Neural-network predictions (not calculations)

Calculations on Nb₄Ni₂Tl₅ [P2/m, #10] with ML-DFT (r2SCAN) yield a resistivity times mean free path along worst axis of 49.0 ×10⁻¹⁶ Ω m².